Predictions of a model fitted to DFT for materials that may not exist (not simulated directly)

ML-r²SCAN run on MnNi3Ge2 (Cmce), (310) surface finished: work function = 4.62 eV
ML-r²SCAN run on Gd₂MgSi₂(201) slab (P4/mbm) finished: work function = 3.68 eV